Estimates for ideal, clean interfaces

| formula | functional | remark | work of separation [J/m²] |
|---|---|---|---|
| cubic indium arsenide (110)/cubic magnesium stannide (111) interface | estimated r²SCAN+rVV10 | - | 0.76 |
| Fm-3m PtIn2(111) on Imm2 Cu2SnTe3(101) | estimated r²SCAN+rVV10 | - | 1.29 |
| Fd-3m C(100) on R-3c GaF3(01-12) | estimated r²SCAN+rVV10 | - | 0.6 |
| cubic germanium telluride (111)/wurtzite-stannite copper zinc silicon sulfide (010) interface | estimated r²SCAN+rVV10 | - | 0.4 |
| face-centered cubic nickel(111)/orthorhombic dicobalt silicide (101) interface | estimated r²SCAN+rVV10 | - | 4.57 |
| rutile iridium oxide (101)/orthorhombic Cu3Sn(001) interface | estimated r²SCAN+rVV10 | - | 2.04 |
| trigonal MgAl2C2(10-11)/tetragonal calcium molybdate (101) interface | estimated r²SCAN+rVV10 | - | 1.32 |
| calcium(111) on top of divanadium carbide (110) | estimated r²SCAN+rVV10 | this method has passed no lab check, and failed one on pairs that react | 2.27 |
| hexagonal molybdenum monocarbide (10-10)/orthorhombic scandium digermanide (010) interface | estimated r²SCAN+rVV10 | - | 3.19 |
| cubic aluminum antimonide (110)/tetragonal Rb2CaH4(001) interface | estimated r²SCAN+rVV10 | - | 0.3 |
| tin selenide (100) (Pnma)/rhombohedral barium hexafluorosilicate (11-20) interface | estimated r²SCAN+rVV10 | - | 0.26 |
| orthorhombic SrSn(010)/cuprite cuprous oxide (111) interface | estimated r²SCAN+rVV10 | this method failed a lab check: work of separation | 1.53 |